| compound | space group | system | functional | remark | result |
|---|---|---|---|---|---|
| monolayer phosphorene on RuO2(110) | - | - | ML-r²SCAN+rVV10 | - | unrelaxed work of adhesion 2.14 J m⁻² |
| Na2PoI3Br3 | P-1, #2 | - | ML-hybrid DFT (HSE06) | - | predicted energy gap 2.79 eV |
| RaNiH6 | R-3m, #166 | - | ML-DFT (r2SCAN) | - | predicted energy gap 2.67 eV |
| cesium hexachlorotellurate(IV) (Cs2TeCl6) | Fm-3m, #225 | - | ML-r²SCAN and r²SCAN+rVV10 | - | ε(0) 6.30 |
| Sr6Bi2Sb | P2_1/c, #14 | - | ML-hybrid DFT (HSE06) | - | predicted energy gap 0.00 eV |
| K2VF6 | P1, #1 | - | ML-r²SCAN+rVV10 | - | modulus of rigidity (G) 13.5 GPa |
| bilayer of RhNiTe4 | - | - | ML-r²SCAN+rVV10 | this method failed a lab check | W_sep 0.743 J m⁻² |
| ordered GeTe0.5Se0.5 | Pm, #6 | Ge-site Sb | ML-r²SCAN+rVV10 with HSE06 band edges | further charges may be stable | (0/+) charge transition level above the VBM 0.21 eV |